# Output of a DFT surrogate (not calculations)

ML-r2SCAN+rVV10 gives Pnma ZrPtGe(001) on Fm-3m ZrC(100) (remark: this method failed a lab check) a work of separation W$_{sep}$ of 2.66 J/m2. ML-HSE06 + spin-orbit coupling gives the interface of indium phosphide with Hg$_{0.5}$Zn$_{0.5}$S$_{0.625}$Se$_{0.375}$ on a (001) InP substrate (remark: this method failed a lab check) a ΔE$_{c}$ (Hg$_{0.5}$Zn$_{0.5}$S$_{0.625}$Se$_{0.375}$ relative to InP) of -0.50 eV.